ML estimates (not simulated directly).

Formula, Symmetry, Functional, Polaron-renormalized electron effective mass [m_e]
LaYO₂Se, "P2₁/m, monoclinic", ML-DFT-r2SCAN, 1.63